Compound  Symmetry  System  Theory  Result
Cu2AgBiP7  P-1  -  ML-r2SCAN  mean lattice thermal conductivity with one isotope of each element at 300 K by the Boltzmann equation in r2SCAN 1.60 W/(m K)
LaLiSeS  P2_1  at 300 K  ML-r2SCAN  isotopically pure lattice thermal conductivity 2.37 W/(m K)
C6H5OF  P2_1  at 300 K  ML-r2SCAN  isotopically pure lattice thermal conductivity 1.63 W/(m K)
Ba12V7RuPb12O40  I-4m2  at 300 K  ML-r2SCAN+U  isotopically pure lattice thermal conductivity 1.07 W/(m K)